Machine-learning estimates for materials that may not exist (not simulated directly)

With ML-r²SCAN, we obtain for Ca2PtCuSn4 [Amm2] an absorptive part of the interband relative permittivity at 3 eV of 14.5.